Rough figures, taken from calculations and perturbed at random

Task: estimate the approximate HSE06 result for yttrium on the hafnium site beside a Nb_Hf substitution in monoclinic HfO2 (P21/c).
Answer: binding energy (positive if they attract) (between neutral defects) 3.88 eV

Q: What does approximate HSE06 give for interstitial Li immediately neighbouring substitutional As on the N site in hexagonal GaN?
A: The binding energy of the complex formed via As_N(+1) + Li_i(+1) → As_N–Li_i(+2) is 0.43 eV.

Task: estimate the approximate HSE06 result for an interstitial H atom next to substitutional Si on the Al site in α-Al2O3.
Answer: binding energy (positive if they attract) (between neutral defects) 3.31 eV

Task: estimate the approximate HSE06 result for Mg on Ga's site next to Zn on Ga's site in β-Ga2O3.
Answer: neutral complex dissociation energy 0.37 eV

Task: estimate the approximate HSE06 result for the Si-on-C substitution paired with a single C vacancy at nearest-neighbour distance in cubic diamond (C).
Answer: fixed-charge binding energy (q = 0) 4.84 eV

Q: What does approximate HSE06 give for the 1NN complex of a single Ca atom replacing Zr with the H interstitial in monoclinic ZrO2?
A: The fixed-charge binding energy for Ca_Zr(-2) + H_i(-1) → Ca_Zr–H_i(-3) is -0.29 eV.

Task: estimate the approximate HSE06 result for a single Si atom replacing Hf paired with a single Zr vacancy at nearest-neighbour distance in HfZrO4 (Pc) (an ordered alloy) (remark: Si_Hf–v_Zr(0) can rearrange into a lower defect; the host may rearrange around Si_Hf–v_Zr(0); Si_Hf–v_Zr can rearrange into a lower defect; v_Zr(0) can rearrange into a lower defect; the host may rearrange around v_Zr(0); v_Zr can rearrange into a lower defect).
Answer: stabilization energy of the pair in Si_Hf(0) + v_Zr(0) → Si_Hf–v_Zr(0) 0.7 eV

Q: What does approximate HSE06 give for N on O's site next to interstitial H in α-SnO (P4/nmm)?
A: The binding energy, neutral complex from neutral partners is 1.61 eV.

Task: estimate the approximate HSE06 result for the Cu_Ga-In_Ga complex in zinc-blende GaAs (F-43m).
Answer: complex binding energy, Cu_Ga(-2) + In_Ga(0) → Cu_Ga–In_Ga(-2) 0.07 eV

Task: estimate the approximate HSE06 result for a vacancy on the B sublattice directly beside a single As vacancy in cubic BAs (F-43m) (remark: v_As–v_B can rearrange into a lower defect; v_As(0) can rearrange into a lower defect).
Answer: binding energy of the neutral pair 2.67 eV

Q: What does approximate HSE06 give for the F_O-Sn_In complex in crystalline InGaZnO4, with Ga and Zn ordered in rows?
A: The binding energy for E_F pinned at mid-gap is -0.61 eV.

Q: What does approximate HSE06 give for substitutional O on the S site paired with Cl occupying one S site at nearest-neighbour distance in 2H-WS2 (P63/mmc)?
A: The energy lowering upon pairing, Cl_S(0) + O_S(0) → Cl_S–O_S(0) is 0.02 eV.

Task: estimate the approximate HSE06 result for the 1NN complex of an interstitial H atom with Ga occupying one Al site in wurtzite AlN (P63mc).
Answer: binding energy of the neutral pair -0.25 eV

Task: estimate the approximate HSE06 result for a single Zr atom replacing La adjacent to the Hf_La substitutional defect in hexagonal La2O3 (P-3m1).
Answer: binding energy (positive if they attract) (Fermi level at mid-gap) -0.01 eV

Task: estimate the approximate HSE06 result for the Sr_La-V_Al pair in rhombohedral LaAlO3 (R-3c).
Answer: binding energy of the pair in charge state -4 -0.61 eV

Q: What does approximate HSE06 give for the O_i defect in the first coordination shell of Sn at a site normally held by In in cubic In2O3?
A: The complex binding energy for total charge +1 is -0.22 eV.

Task: estimate the approximate HSE06 result for the C-on-Si substitution directly beside C substituting for Si in diamond cubic Si (Fd-3m).
Answer: binding energy with pair and constituents neutral -1.56 eV

Q: What does approximate HSE06 give for a vacancy left by a missing S atom and substitutional Ta on the Mo site on neighbouring sites in 2H-MoS2?
A: The binding energy for all-neutral constituents is -0.33 eV.

Q: What does approximate HSE06 give for C on the N sublattice and Si on the N sublattice on neighbouring sites in beta-Si3N4?
A: The neutral binding energy is 3.94 eV.

Q: What does approximate HSE06 give for substitutional Ti on the Hf site next to the Hf vacancy in HfSiO4 (I41/amd) (remark: the host may rearrange around Ti_Hf–v_Hf(+2); the host may rearrange around v_Hf(+2))?
A: The binding energy for E_F pinned at the valence band's top is 0.83 eV.

Task: estimate the approximate HSE06 result for N replacing a Se atom next to the W vacancy in bulk 2H-WSe2.
Answer: binding energy of the complex formed via N_Se(-1) + v_W(-2) → N_Se–v_W(-3) -0.81 eV

Q: What does approximate HSE06 give for N in place of one P atom next to substitutional P on the In sublattice in zinc-blende InP (F-43m)?
A: The binding energy associated with N_P(0) + P_In(0) → N_P–P_In(0) is 1.45 eV.

Q: What does approximate HSE06 give for Cl replacing a C atom beside As at a Si site in 4H-SiC?
A: The binding energy of the complex formed via As_Si(+1) + Cl_C(+1) → As_Si–Cl_C(+2) is 0.95 eV.

Q: What does approximate HSE06 give for the 1NN complex of the Li_Zn substitutional defect with S at a site normally held by O in wurtzite ZnO (remark: a level of Li_Zn(0) may be missing; Li_Zn probably holds its hole too weakly here)?
A: The charge-neutral pair binding energy is 0.38 eV.